Estimates, from a fitted model

# ML-estimated average atomic volume [Å³]; ML-estimated bulk modulus [GPa]; ML-estimated thermal conductivity k [W/(m K)]; ML-estimated θ_D [kelvin]; ML-estimated elastic modulus [GPa]
CsHSe2O6F2: 16.62 14.8 1.08 186 19.4
NdBaSb2O5: 17.64 56 1.36 281 77
MnLaRbTe3: 36.9 20.2 0.88 146 27.8
Ta2Cu3SrO9 (No. 2): 11.94 107 2.00 378 151
Mn0.08Fe0.92Al2O4: 9.71 204 7.1 695 227
Zn2Li2O3: 10.29 102 6.6 518 134
Rb2KTe2P3O13: 15.93 32.2 1.17 295 51
PbNi2V2O8: 12.14 74 2.71 394 113
SbIrI2O2F6 (No. 118): 18.73 21.3 1.04 170 28.9
Fe0.6La1.4ZnPtO6: 12.42 158 2.21 364 144
LiB3GeO7: 9.70 87 5.1 647 142
F3H6I2O2Ta: 15.07 13.6 1.13 169 18.5
PtBiCuSe3: 22.6 49.6 0.84 178 52
NaB2H6C5BrO4: 11.69 15.1 1.67 289 21.1
C10H9NS: 10.49 10.0 2.74 265 11.6
Sr3.99Eu0.01Al14O25: 12.74 121 3.99 570 148
NiSbSe2Br: 23.7 32.0 1.25 184 44.2
Ti9Cu2B8Ru18: 12.22 278 21.1 506 351
NbAg3S4O16: 13.48 37.3 1.18 274 42.2
RbFeBP2HO9: 12.18 56 2.86 440 84
K2Te2PdC2F12: 17.04 16.0 0.93 178 19.4
PdCs2N4O8: 16.57 22.3 1.41 195 26.0
Al0.31Fe1.69O3 (No. 12): 10.29 205 7.4 605 207
Ag7S4: 18.97 67 0.433 178 43.1
ErK3Br6: 35.5 13.9 0.80 146 18.2
Fe3Zn2Na2O2F9: 11.77 84 2.40 417 90
Hf2ZnO4: 12.75 164 3.80 401 195
Ta2HoBa3O9: 14.72 144 2.18 397 204
Os4Ga12Pr: 16.95 128 6.4 307 167
RbZnTeO4H: 15.89 29.5 0.98 237 42.0
MnSm2K6F16: 16.14 36.7 1.26 296 44.9
Mo2CsCl7: 26.4 17.3 1.18 165 21.4